Predictions of a model fitted to DFT for known or invented materials (not simulated directly).

MgNi<sub>4</sub>Mo<sub>6</sub>O<sub>20</sub> (No. 147) by ML-DFT-r2SCAN → effective longitudinal optical phonon frequency 63.6 meV
PdZr2O6 (Pmna) by ML-DFT-r2SCAN → effective longitudinal optical phonon frequency 63.4 meV
MgCd<sub>2</sub>SeS<sub>2</sub> (No. 36) by ML-r2SCAN+rVV10 and r2SCAN → effective longitudinal optical phonon frequency 35.2 meV
FeGaAsS (No. 160) by ML-DFT-r2SCAN → effective longitudinal optical phonon frequency 33.7 meV
CrAlS<sub>3</sub> (No. 14) by ML-r2SCAN+rVV10 and r2SCAN → effective longitudinal optical phonon frequency 46.2 meV
Rb2PbO2 (P-1) by ML-DFT-r2SCAN → effective longitudinal optical phonon frequency 32.5 meV
Ra<sub>5</sub>Sr<sub>35</sub>As<sub>24</sub>F<sub>8</sub> (No. 140) by ML-DFT-r2SCAN → effective longitudinal optical phonon frequency 20.4 meV
Cs<sub>2</sub>CaV<sub>2</sub>O<sub>6</sub>Cl<sub>2</sub> (No. 8) by ML-DFT-r2SCAN → effective longitudinal optical phonon frequency 33.8 meV
Sb<sub>2</sub>SiO<sub>5</sub> (No. 36) by ML-DFT-r2SCAN → effective longitudinal optical phonon frequency 52.1 meV
Nb<sub>3</sub>N<sub>5</sub> (No. 63) by ML-DFT-r2SCAN → effective longitudinal optical phonon frequency 83.9 meV
BaSrTe<sub>2</sub>Pt<sub>2</sub>Se<sub>12</sub> (No. 19) by ML-DFT-r2SCAN → effective longitudinal optical phonon frequency 12.0 meV
YCuMgTe<sub>3</sub> (No. 11) by ML-r2SCAN+rVV10 and r2SCAN → effective longitudinal optical phonon frequency 23.2 meV
barium antimonate (No. 162) by ML-DFT-r2SCAN → effective longitudinal optical phonon frequency 49.5 meV
As<sub>2</sub>Ti<sub>2</sub>O<sub>5</sub>S<sub>2</sub> (No. 139) by ML-DFT-r2SCAN → effective longitudinal optical phonon frequency 64.0 meV
HgSrS<sub>2</sub> (No. 156) by ML-DFT-r2SCAN → effective longitudinal optical phonon frequency 25.3 meV
BaCa<sub>3</sub>Ti<sub>4</sub>O<sub>12</sub> (No. 6) by ML-DFT-r2SCAN → effective longitudinal optical phonon frequency 80.5 meV
La<sub>2</sub>SnMoS<sub>8</sub> (No. 82) by ML-DFT-r2SCAN → effective longitudinal optical phonon frequency 26.9 meV
ordered Mg<sub>0.8</sub>Zn<sub>0.2</sub>O (No. 79) by ML-DFT-r2SCAN → effective longitudinal optical phonon frequency 81.4 meV
Na<sub>3</sub>DyTlCl<sub>9</sub> (No. 7) by ML-r2SCAN+rVV10 and r2SCAN → effective longitudinal optical phonon frequency 25.4 meV
Li<sub>8</sub>Al<sub>7</sub>GaSi<sub>2</sub>Sn<sub>7</sub> (No. 216) by ML-DFT-r2SCAN → effective longitudinal optical phonon frequency 30.4 meV
CuInAl<sub>4</sub>Se<sub>8</sub> (No. 5) by ML-DFT-r2SCAN → effective longitudinal optical phonon frequency 31.9 meV
AgHg2GaTe4 (I-42m) by ML-r2SCAN+rVV10 and r2SCAN → effective longitudinal optical phonon frequency 12.7 meV
Ag2MgGeTe4 (I-42m) by ML-r2SCAN+rVV10 and r2SCAN → effective longitudinal optical phonon frequency 23.8 meV
Rb<sub>2</sub>FePu<sub>3</sub>O<sub>12</sub> (No. 12) by ML-DFT-r2SCAN → effective longitudinal optical phonon frequency 45.9 meV
K2UWSe7 (Ama2) by ML-DFT-r2SCAN → effective longitudinal optical phonon frequency 14.1 meV
K<sub>2</sub>Cd(SeO<sub>3</sub>)<sub>2</sub> (No. 166) by ML-DFT-r2SCAN → effective longitudinal optical phonon frequency 36.5 meV
La4GdGaO9 (P2/m) by ML-DFT-r2SCAN → effective longitudinal optical phonon frequency 59.0 meV
Ba<sub>6</sub>Ni<sub>7</sub>F<sub>26</sub> (No. 71) by ML-DFT-r2SCAN → effective longitudinal optical phonon frequency 38.2 meV
AsSiSe<sub>3</sub> (No. 148) by ML-r2SCAN+rVV10 and r2SCAN → effective longitudinal optical phonon frequency 20.0 meV
Sr3SiO (Imma) by ML-DFT-r2SCAN → effective longitudinal optical phonon frequency 29.9 meV
NaScO2 (P63/mmc) by ML-DFT-r2SCAN → effective longitudinal optical phonon frequency 75.7 meV
Lu<sub>3</sub>Zr<sub>2</sub>BiO<sub>10</sub> (No. 14) by ML-DFT-r2SCAN → effective longitudinal optical phonon frequency 62.5 meV